ML estimates for materials that may not exist:

AsBa4OW (space group I4mm, No. 107) by ML-r2SCAN+rVV10 → reflectivity for light of wavelength 650 nm 33 %
Ga5Zn4Zr (space group C2/m, No. 12) by ML-DFT (r2SCAN) → reflectivity for light of wavelength 650 nm 67 %
Al4Pd2ReZr3 (space group R3m, No. 160) by ML-DFT (r2SCAN) → reflectivity for light of wavelength 650 nm 55 %
Al4Cr3Mg6Nb15Ru6 (space group I4/mmm, No. 139) by ML-DFT (r2SCAN) → reflectivity for light of wavelength 650 nm 59 %
BaGeIr2Si (space group I4mm, No. 107) by ML-DFT (r2SCAN) → reflectivity for light of wavelength 650 nm 45 %
Cu2OS (space group I-42d, No. 122) by ML-DFT (r2SCAN) → reflectivity for light of wavelength 650 nm 71 %
CaSr2 (space group I4/mmm, No. 139) by ML-DFT (r2SCAN) → reflectivity for light of wavelength 650 nm 76 %
Y4ScN4F2 (space group P-3m1) by ML-r2SCAN+rVV10 → reflectivity for light of wavelength 650 nm 9 %
Au4FeMg18Pt2Y7 (space group Pnma, No. 62) by ML-DFT (r2SCAN) → reflectivity for light of wavelength 650 nm 66 %
Bi2NdNi (space group Cmcm, No. 63) by ML-DFT (r2SCAN) → reflectivity for light of wavelength 650 nm 53 %
Ag3GeMg (space group Cmcm, No. 63) by ML-DFT (r2SCAN) → reflectivity for light of wavelength 650 nm 68 %
RhSnTa6 (space group Pm-3, No. 200) by ML-DFT (r2SCAN) → reflectivity for light of wavelength 650 nm 66 %